# A fitted model's guesses for known or invented materials (not simulated directly)

ML-r2SCAN+rVV10 with HSE06 band edges run on MgCdSe2 (P3m1), palladium in an interstitial position (Pd_i), under the most favorable growth conditions for the defect (remark: further charges may be stable) finished: midgap formation energy = 1.54 eV
ML-r2SCAN with HSE06 band edges run on RbNdSe2 (R-3m), Se vacancy, in the growth that favours it most (remark: further charges may be stable) finished: midgap formation energy = -0.22 eV
ML-r2SCAN with HSE06 band edges run on wurtzite-stannite Cu2CdSiS4, sulfur vacancy (V_S), under the most favorable growth conditions for the defect (remark: further charges may be stable) finished: midgap formation energy = 1.86 eV
ML-r2SCAN with HSE06 band edges run on HgZn2S3 (Fdd2), interstitial sulfur (S_i), under the most favorable growth conditions for the defect (remark: further charges may be stable) finished: midgap formation energy = 1.80 eV
ML-r2SCAN with HSE06 band edges run on RaBe2As2 (I4/mmm), radium on the beryllium site (Ra_Be), under the most favorable growth conditions for the defect (remark: further charges may be stable) finished: midgap formation energy = 3.24 eV
an ML model of the study of a defect (r2SCAN, against HSE06's band edges) run on SnZr3Se8 (I-42m), fluorine in an interstitial position (F_i) (remark: further charges may be stable) finished: defect formation energy at mid-gap under the most favorable growth conditions = 1.27 eV
ML-r2SCAN+rVV10 with HSE06 band edges run on Cd4S3Se (P-43m), bismuth-for-sulfur substitution (Bi_S), under the most favorable growth conditions for the defect (remark: further charges may be stable) finished: midgap formation energy = 1.75 eV
ML-r2SCAN with HSE06 band edges run on Cu2ZnGeSe4 (I-42m), interstitial H, in the growth that favours it most (remark: further charges may be stable) finished: midgap formation energy = 1.66 eV
ML-r2SCAN with HSE06 band edges run on chalcopyrite BeGeAs2, oxygen-for-arsenic substitution (O_As), under the most favorable growth conditions for the defect (remark: further charges may be stable) finished: midgap formation energy = 3.73 eV
an ML model of the study of a defect (r2SCAN, against HSE06's band edges) run on In2AlP3 (I-4m2), tin-for-indium substitution (Sn_In) (remark: further charges may be stable) finished: defect formation energy at mid-gap under the most favorable growth conditions = 0.08 eV
ML-r2SCAN with HSE06 band edges run on ZnGeAsP (I212121), As vacancy, in the growth that favours it most (remark: further charges may be stable) finished: midgap formation energy = 1.50 eV
ML-r2SCAN+rVV10 with HSE06 band edges run on chalcopyrite AgAlTe2, fluorine-for-tellurium substitution (F_Te), under the most favorable growth conditions for the defect (remark: further charges may be stable) finished: midgap formation energy = 2.35 eV
ML-r2SCAN with HSE06 band edges run on Zn3Cd9Se4O8 (P-43m), selenium vacancy (V_Se), under the most favorable growth conditions for the defect (remark: further charges may be stable) finished: midgap formation energy = -0.42 eV
ML-r2SCAN+rVV10 with HSE06 band edges run on Sr3TlSe4Br (I4/mcm), terbium-for-thallium substitution (Tb_Tl), under the most favorable growth conditions for the defect (remark: further charges may be stable) finished: midgap formation energy = 1.29 eV
an ML model of the study of a defect (r2SCAN, against HSE06's band edges, with one trapped carrier's self-interaction removed) run on Ag2MnGeS4 (Pna2_1), potassium-for-sulfur substitution (K_S) (remark: further charges may be stable) finished: defect formation energy at mid-gap under the most favorable growth conditions = 2.35 eV
ML-r2SCAN+rVV10 with HSE06 band edges run on Ba2Sr3As4 (P21/c), S on As's site, in the growth that favours it most (remark: further charges may be stable) finished: midgap formation energy = 0.38 eV
ML-r2SCAN with HSE06 band edges run on SnGe2Te2Se (Cmc2_1), platinum-for-germanium substitution (Pt_Ge), under the most favorable growth conditions for the defect (remark: further charges may be stable) finished: midgap formation energy = 1.33 eV
ML-r2SCAN+rVV10 with HSE06 band edges run on ScSb (P63mc), N on Sb's site, in the growth that favours it most (remark: further charges may be stable) finished: midgap formation energy = 1.82 eV
ML-r2SCAN with HSE06 band edges run on Pr2Ge2O7 (Fd-3m), interstitial germanium (Ge_i), under the most favorable growth conditions for the defect (remark: further charges may be stable) finished: midgap formation energy = 2.83 eV
an ML model of the study of a defect (r2SCAN+rVV10, against HSE06's band edges) run on Ca2P2S6 (C2/m), interstitial H (remark: further charges may be stable) finished: defect formation energy at mid-gap under the most favorable growth conditions = 1.68 eV
ML-r2SCAN+rVV10 with HSE06 band edges run on In3AsSe3 (Cm), neodymium-for-selenium substitution (Nd_Se), under the most favorable growth conditions for the defect (remark: further charges may be stable) finished: midgap formation energy = 1.81 eV
ML-r2SCAN with HSE06 band edges run on Ge3O3N2 (Cm), P on N's site, in the growth that favours it most (remark: further charges may be stable) finished: midgap formation energy = 2.77 eV
ML-r2SCAN with HSE06 band edges run on Cu6Zn3Sn3Se4S8 (Cm), antimony-for-tin substitution (Sb_Sn), under the most favorable growth conditions for the defect (remark: further charges may be stable) finished: midgap formation energy = 0.88 eV
ML-r2SCAN+rVV10 with HSE06 band edges run on GeSb4S7 (P21/m), Co on Ge's site, in the growth that favours it most (remark: further charges may be stable) finished: midgap formation energy = 0.95 eV